These calculated values have been blurred a little, so none is exact

Rh [Fm-3m], vacancy-mediated Co_Rh (V_Rh partner), fcc by approximate r2SCAN -> migration barrier (in all three dimensions) 1.75 eV